{"compound": "RuP2O6", "space_group": "C2/c", "method": "ML-DFT (r2SCAN)", "E_g (r2SCAN, no SOC) [eV]": 1.75}
{"compound": "Rb3InCu2P2", "space_group": "Pm", "method": "ML-DFT (r2SCAN)", "E_g (r2SCAN, no SOC) [eV]": 0.87}
{"compound": "CH4FMgLi3O7P2", "space_group": "P2_1/m", "method": "ML-DFT (r2SCAN)", "E_g (r2SCAN, no SOC) [eV]": 6.34}
{"compound": "Ag5La4Si4O16F", "space_group": "I4/m", "method": "ML-DFT (r2SCAN)", "E_g (r2SCAN, no SOC) [eV]": 2.49}
{"compound": "C5H7SiO2", "space_group": "P2_1/c", "method": "ML-DFT (r2SCAN)", "E_g (r2SCAN, no SOC) [eV]": 3.58}
{"compound": "Rb4AgAuSi2", "space_group": "C2/m", "method": "ML-DFT (r2SCAN)", "E_g (r2SCAN, no SOC) [eV]": 0.69}
{"compound": "Se24H16S8Al12", "space_group": "P-1", "method": "ML-DFT (r2SCAN)", "E_g (r2SCAN, no SOC) [eV]": 2.26}
{"compound": "Li5Cd2H18IrAu2", "space_group": "P3_1", "method": "ML-DFT (r2SCAN)", "E_g (r2SCAN, no SOC) [eV]": 3.07}
{"compound": "Nb2SiSeO2F14", "space_group": "Immm", "method": "ML-DFT (r2SCAN)", "E_g (r2SCAN, no SOC) [eV]": 4.22}
{"compound": "LiCeBr5", "space_group": "C2/c", "method": "ML-DFT (r2SCAN)", "E_g (r2SCAN, no SOC) [eV]": 1.19}
{"compound": "TaF5", "space_group": "C2/m", "method": "ML-DFT (r2SCAN)", "E_g (r2SCAN, no SOC) [eV]": 6.43}
{"compound": "Sr2PbSe3", "space_group": "Immm", "method": "ML-DFT (r2SCAN)", "E_g (r2SCAN, no SOC) [eV]": 2.32}
{"compound": "Ga5As2SbS3", "space_group": "Pmm2", "method": "ML-DFT (r2SCAN)", "E_g (r2SCAN, no SOC) [eV]": 1.13}
{"compound": "TlAgBaF6", "space_group": "P4_2nm", "method": "ML-DFT (r2SCAN)", "E_g (r2SCAN, no SOC) [eV]": 1.45}
{"compound": "K2NaPrH6", "space_group": "Fm-3m", "method": "ML-DFT (r2SCAN)", "remark": "4f levels left out", "E_g (r2SCAN, no SOC) [eV]": 2.86}
{"compound": "K3Na2AlGe2S8", "space_group": "C2", "method": "ML-DFT (r2SCAN)", "E_g (r2SCAN, no SOC) [eV]": 3.15}
{"compound": "YAg2ScS4", "space_group": "P2/m", "method": "ML-DFT (r2SCAN)", "E_g (r2SCAN, no SOC) [eV]": 1.71}
{"compound": "Li3Ga3Si17Ge2", "space_group": "F-43m", "method": "ML-DFT (r2SCAN)", "E_g (r2SCAN, no SOC) [eV]": 0.74}
{"compound": "Ba3SrZn2Cd2Te6S2", "space_group": "I-42m", "method": "ML-DFT (r2SCAN)", "E_g (r2SCAN, no SOC) [eV]": 1.66}
{"compound": "Rb2Se2O7", "space_group": "C2/c", "method": "ML-DFT (r2SCAN)", "E_g (r2SCAN, no SOC) [eV]": 4.11}
{"compound": "BaGeF4", "space_group": "R-3c", "method": "ML-DFT (r2SCAN)", "E_g (r2SCAN, no SOC) [eV]": 4.55}
{"compound": "In3HfF9", "space_group": "Cc", "method": "ML-DFT (r2SCAN)", "E_g (r2SCAN, no SOC) [eV]": 2.35}
{"compound": "C8H14F3PSe", "space_group": "P-1", "method": "ML-DFT (r2SCAN)", "E_g (r2SCAN, no SOC) [eV]": 3.97}
{"compound": "C18H48Ge4Si", "space_group": "R3", "method": "ML-DFT (r2SCAN)", "E_g (r2SCAN, no SOC) [eV]": 4.96}
{"compound": "KCsSeO3", "space_group": "P-3m1", "method": "ML-DFT (r2SCAN)", "E_g (r2SCAN, no SOC) [eV]": 4.67}
{"compound": "K3P", "space_group": "P63/mmc", "method": "ML-DFT (r2SCAN)", "E_g (r2SCAN, no SOC) [eV]": 0.60}
{"compound": "Sr2MgS2Br2", "space_group": "I4/mmm", "method": "ML-DFT (r2SCAN)", "E_g (r2SCAN, no SOC) [eV]": 3.29}
{"compound": "Ba4GaNbO8", "space_group": "P2_1/c", "method": "ML-DFT (r2SCAN)", "E_g (r2SCAN, no SOC) [eV]": 3.81}
{"compound": "Rb4Na3Nb2Cu3I18", "space_group": "R-3m", "method": "ML-DFT (r2SCAN)", "E_g (r2SCAN, no SOC) [eV]": 0.48}
{"compound": "CsKZrSe3", "space_group": "C2", "method": "ML-DFT (r2SCAN)", "E_g (r2SCAN, no SOC) [eV]": 1.97}
{"compound": "Fe2Pd3PtO8", "space_group": "P-1", "method": "ML-DFT (r2SCAN)", "E_g (r2SCAN, no SOC) [eV]": 0.41}
{"compound": "Li3Sb(NO3)3F3", "space_group": "Cmc2_1", "method": "ML-DFT (r2SCAN)", "E_g (r2SCAN, no SOC) [eV]": 3.76}